Machine-learning estimates, not calculations

formula; method; separation work [J/m²]
BaTiO3(100) [P4mm] with a CuBSe2(110) [I-42d] overlayer; ML-estimated r2SCAN+rVV10; 0.46